These calculated values have been blurred a little, so none is exact.

In approximate r2SCAN+rVV10 with HSE06 band edges, the hole barrier associated with SiC2N4 (100) [Pn-3m] covered by Hf2Si (001) [I4/mcm] (remark: this method failed a lab check: a barrier's change between two metals on one substrate) is 2.65 eV.
Here the hole barrier for ScH2 on c-BN(001) (remark: this method failed its lab check) is given by approximate r2SCAN with HSE06 band edges as about 2.62 eV.
For the hole barrier of the Si (001)/YRh5 interface (remark: this method failed its lab check), approximate r2SCAN with HSE06 band edges yields about 0.77 eV.
Estimated hole barrier for the 4H-SiC (0001)/RhSn2 interface (remark: this method failed its lab check) (approximate r2SCAN with HSE06 band edges): about 1.52 eV.
Method: approximate r2SCAN+rVV10 with HSE06 band edges; property: hole barrier; structure: SrZrO3 (100) [Pm-3m] covered by Ni3Sn4 (001) [C2/m] (remark: this method failed a lab check: a barrier's change between two metals on one substrate); value: 3.27 eV.
The approximate r2SCAN+rVV10 with HSE06 band edges prediction for the hole barrier of Im-3m W(110) on R-3m NaErS2(10-14) (remark: this method failed a lab check: a barrier's change between two metals on one substrate; 4f levels left out) is about 2.77 eV.
Approximate r2SCAN with HSE06 band edges hole barrier for the GaSb (001)/Re interface (remark: this method failed a lab check: a barrier's change between two contacts on one III–V crystal; this method failed a lab check: a barrier's change between two nitrides or other such compounds on Si or Ge): -0.12 eV.
According to approximate r2SCAN with HSE06 band edges, the hole barrier for the amorphous ZrO2–crystalline TaWN2 interface, interfacial oxygen 7 nm⁻² (remark: a learned potential made the glass; doubtful) equals 3.2 eV.
